Estimated by a model fitted to DFT

At the ML-r2SCAN level, In_Ti + V_Ti complex in rock-salt TiC shows an activation energy for migration of 5.33 eV. According to surrogate HSE06, As on Hf's site next to Se on O's site in monoclinic HfO2 (remark: shallow levels aren't counted) has a transition level above valence band (-1/-3) of 4.79 eV. According to ML-estimated HSE06, a complex of the V_C defect and Ge on the C sublattice at nearest-neighbour separation in 4H-SiC in P63mc has an equilibrium binding energy at the valence band's top of 0.69 eV. According to estimated HSE06, Ge on Ga's site next to interstitial Fe in monoclinic Ga2O3 has a binding energy (positive if they attract) (Ge_Ga(+1) + Fe_i(+2) → Ge_Ga–Fe_i(+3)) of -0.81 eV. At the estimated HSE06 level, the Y_Ga-N_i pair in wurtzite GaN in P63mc shows a pair binding energy for a Fermi level at the conduction band's bottom of 0.52 eV. At the estimated HSE06 level, the Sn_Mg-V_Mg pair in the -2 charge state in MgO (rock-salt) shows a migration barrier of 2.45 eV. At the ML-predicted HSE06 level, B on the In site paired with a Ca_In substitution in bixbyite In2O3 shows a binding energy at E_F = the conduction band's bottom of 0.31 eV. According to ML-HSE06, a single O interstitial with a single Ru atom replacing Si as its nearest neighbour in silicon has a binding energy of the 0 complex of 0.44 eV.